Surrogate-model predictions

| Compound | Functional | Remark | Work of separation W_sep [J/m²] |
|---|---|---|---|
| Rh2P(110) grown on MgPd(111) | surrogate r2SCAN+rVV10 | - | 2.96 |
| P6/mmm BaAg5(11-21) on Fm-3m LaBi(100) | surrogate r2SCAN+rVV10 | - | 1.1 |
| Ir(111) grown on Hf5Al3N(0001) | surrogate r2SCAN+rVV10 | - | 5.22 |
| PtAl(111) grown on Na(111) | surrogate r2SCAN+rVV10 | - | 1.71 |
| Ag(100) grown on Ti3AlC(110) | surrogate r2SCAN+rVV10 | - | 3.16 |
| P63/mmc Tl(0001) on Ibam SiS2(010) | surrogate r2SCAN+rVV10 | this method failed a lab check: work of separation | 0.26 |
| PrHg(111) grown on Nb3B4(001) | surrogate r2SCAN+rVV10 | - | 2.79 |
| ScB12(100) grown on CaSb2O6(10-12) | surrogate r2SCAN+rVV10 | this method failed a lab check: work of separation | 2.83 |
| Ag2GeS3(010) grown on TlInS2(0001) | surrogate r2SCAN+rVV10 | - | 0.37 |
| MgB2(10-11) grown on CdO(100) | surrogate r2SCAN+rVV10 | this method failed a lab check: work of separation | 1.81 |
| Zr2Ni(110) grown on MgAu(111) | surrogate r2SCAN+rVV10 | - | 2.92 |
| YCu5(0001) grown on Cu3Al(021) | surrogate r2SCAN+rVV10 | - | 3.38 |
| P63/mmc Ho(0001) on R-3m RbErS2(10-14) | surrogate r2SCAN+rVV10 | this method failed a lab check: work of separation | 1.26 |
| YSb(100) grown on ZnF2(100) | surrogate r2SCAN+rVV10 | this method failed a lab check: work of separation | 0.77 |
| Fm-3m LuS(100) on C2/m Ni3Sn4(001) | surrogate r2SCAN+rVV10 | - | 1.63 |
| Pm-3m LiTl(110) on Pa-3 PdAs2(110) | surrogate r2SCAN+rVV10 | - | 1.44 |
| CaMg2N2(0001) grown on FeSi(110) | surrogate r2SCAN+rVV10 | - | 1.96 |
| V3B4(112) grown on LaCu2(10-11) | surrogate r2SCAN+rVV10 | - | 3.05 |
| PtAl(111) grown on Ba5Nb4O15(0001) | surrogate r2SCAN+rVV10 | this method failed a lab check: work of separation | 1.13 |
| InN(11-20) grown on LaYO3(001) | surrogate r2SCAN+rVV10 | - | 1.66 |
| P63/mmc Os(10-10) on R-3 ZnSnF6(01-12) | surrogate r2SCAN+rVV10 | this method failed a lab check: work of separation | 0.63 |
| δ-NbN(100) grown on Ti2GaN(10-11) | surrogate r2SCAN+rVV10 | - | 2.1 |
| LaSeF(10-12) grown on MgGeAs2(110) | surrogate r2SCAN+rVV10 | - | 0.87 |
| Ti(0001) on Mo-ended SrMoO3(001) | surrogate r2SCAN+rVV10 | this method has passed no lab check, and failed one on pairs that react | 4.1 |
| AuI(001) grown on Ge(100) | surrogate r2SCAN+rVV10 | - | 0.32 |
| CoGa(110) grown on MgWO4(010) | surrogate r2SCAN+rVV10 | this method failed a lab check: work of separation | 0.55 |
| NdGa2(0001) grown on Nb(110) | surrogate r2SCAN+rVV10 | - | 3.29 |
| Au(111) on MgO(110) | surrogate r2SCAN+rVV10 | this method failed a lab check: a work of adhesion's change between two substrates | 1.3 |
| Pd13Te3(111) grown on Ca2AsI(0001) | surrogate r2SCAN+rVV10 | this method failed a lab check: work of separation | 0.79 |
| NiGe(101) grown on Nb(111) | surrogate r2SCAN+rVV10 | - | 4.09 |
| ScSb(100) grown on Pd3Sn(111) | surrogate r2SCAN+rVV10 | - | 1.8 |
| Ti3AlC2(0001) grown on BeO(0001)A | surrogate r2SCAN+rVV10 | this method failed a lab check: work of separation | 3.08 |